Source of all values: a machine-learned model estimating the named method's output, not calculations or measurements. Some random noise has been added.

Next is the Ru-Cu pair (Ru_i–Cu_i) in zinc-blende SiGe (ordered mixed crystal), where estimated HSE06 puts the binding energy (positive if they attract) (between neutral defects) at 0.2 eV.
With estimated HSE06, the binding energy Eb (neutral defects, positive if bound) for a nearest-neighbor W_{Ge}–Sr_{Si} pair in zinc-blende SiGe (F-43m, ordered arrangement of the alloy atoms) is about 2.1 eV.
The pair binding energy (energy cost of separating the pair) for neutral pair from neutral constituents obtained with estimated HSE06 for the Re_Ge–C_Si center in zincblende Si₀.₅Ge₀.₅ (F-43m, an ordered alloy) is 0.80 eV.
System: interstitial Nb bound to the vacancy-dopant cluster Al3V in diamond-cubic Ge (Fd-3m) (remark: all defects neutral); functional: estimated HSE06; binding energy of the added interstitial: about 2.5 eV.
Estimated HSE06 predicts the sequential binding energy (energy with which the preformed neutral cluster holds one further neutral interstitial) for a vacancy with three Bi on neighbouring lattice sites in diamond-cubic Ge with one Au atom in an interstitial position attached to be 2.1 eV.
The table lists the estimated HSE06 trap binding energy (last interstitial only, all species neutral, positive if trapped) for the Pd interstitial bound to the ZnV complex in silicon as 3.5 eV.
The estimated HSE06 interstitial binding energy (relative to the existing neutral cluster and a distant neutral interstitial, positive if bound) for the defect in Ge (germanium) made by adding interstitial Ni to a monovacancy with four Be substituted in its first shell is about 1.41 eV.
Within the estimated HSE06 approximation, the Eb (energy cost of separating the pair) for neutral defects for Ag on Ge's site next to Ba on Ge's site in zinc-blende SiGe (F-43m, an ordered alloy) takes the value 1.3 eV.
[estimated HSE06] The binding energy (neutral pair from neutral constituents, energy released on pairing) for Co on the Si site neighboring N at an interstitial site in zinc-blende Si0.5Ge0.5 (chemically ordered alloy) is 1.59 eV.
For an interstitial B atom attached to a monovacancy with one Al substituted in its first shell in diamond-cubic germanium (remark: all defects neutral), the interstitial-to-cluster binding energy expected from estimated HSE06 is 5.5 eV.
What does estimated HSE06 give for the pairing energy (> 0 is attractive) for neutral pair from neutral constituents of a substitutional Sb impurity neighboring a substitutional Ag impurity in Si? 1.07 eV.
